# Predictions of a model fitted to DFT (not first-principles results)

cubic CO5Sr3 in P-43m, temperature: 300 / ML-r²SCAN / average lattice thermal conductivity κL at room temperature without isotope scattering (Boltzmann transport equation, r2SCAN): 1.65 W/(m·K)
tetragonal GaLa3Rb3Te12Y3 in P-4, temperature: 300 / ML-r2SCAN+rVV10 / average lattice thermal conductivity κL at room temperature without isotope scattering (Boltzmann transport equation, r2SCAN): 0.70 W/(m·K)
Sr2NiO3 in P42/mmc, at 300 K / ML-r²SCAN / lattice thermal conductivity without isotope scattering: 8.4 W/(m·K)
monoclinic B4CuO10Tm2 in P21/c, T = 300 K / ML-r²SCAN / lattice thermal conductivity without isotope scattering: 7.9 W/(m·K)
CdAlGeAs3 in C2 / ML-r2SCAN+rVV10 / average lattice thermal conductivity κL at room temperature without isotope scattering (Boltzmann transport equation, r2SCAN): 10.0 W/(m·K)
orthorhombic Se3Tb2 in Pnma, temperature: 300 / ML-r2SCAN+rVV10 / average lattice thermal conductivity κL at room temperature without isotope scattering (Boltzmann transport equation, r2SCAN): 2.36 W/(m·K)
orthorhombic BiCaIO2 in Cmcm, T = 300 K / ML-r²SCAN / lattice thermal conductivity without isotope scattering: 3.07 W/(m·K)
orthorhombic Au2Rb2S4Sn in Fddd, T = 300 K / ML-r2SCAN+rVV10 / lattice thermal conductivity without isotope scattering: 0.70 W/(m·K)